{"formula": "Au2P2O7", "sg": "C2/m", "case": "(11-2) surface", "xc": "ML-DFT-r2SCAN", "estimated E_g(surface) [eV]": 0.80}
{"formula": "AsMg8Na2O15Ta(110) slab", "sg": "C2/c, #15", "xc": "ML-DFT-r2SCAN", "estimated E_g(surface) [eV]": 2.29}
{"formula": "BiF6InMg(0001) slab", "sg": "P312, #149", "xc": "ML-DFT-r2SCAN", "estimated E_g(surface) [eV]": 3.53}
{"formula": "ordered Mg0.5Cd0.5Se(11-20) slab", "sg": "R3m, #160", "xc": "ML-r2SCAN+rVV10", "estimated E_g(surface) [eV]": 1.88}
{"formula": "AsPPt(210) slab", "sg": "P2_13, #198", "xc": "ML-DFT-r2SCAN", "estimated E_g(surface) [eV]": 0.00}
{"formula": "Ag3Se4Ta(110) slab", "sg": "P-43m, #215", "xc": "ML-r2SCAN+rVV10", "estimated E_g(surface) [eV]": 1.60}
{"formula": "CuMgNaO4", "sg": "Cmcm", "case": "(100) surface", "xc": "ML-DFT-r2SCAN", "estimated E_g(surface) [eV]": 0.50}
{"formula": "BiCoHf(100) slab", "sg": "F-43m, #216", "xc": "ML-DFT-r2SCAN", "estimated E_g(surface) [eV]": 0.04}
{"formula": "YInO3", "sg": "Pnma", "case": "(101) surface", "xc": "ML-DFT-r2SCAN", "estimated E_g(surface) [eV]": 2.57}
{"formula": "CNRbS(001) slab", "sg": "Pnma, #62", "xc": "ML-r2SCAN+rVV10", "estimated E_g(surface) [eV]": 4.61}
{"formula": "NbAsO4", "sg": "P21/m", "case": "(011) surface", "xc": "ML-r2SCAN+rVV10", "estimated E_g(surface) [eV]": 2.49}
{"formula": "B4BiO12Sc3(001) slab", "sg": "C2/c, #15", "xc": "ML-DFT-r2SCAN", "estimated E_g(surface) [eV]": 4.00}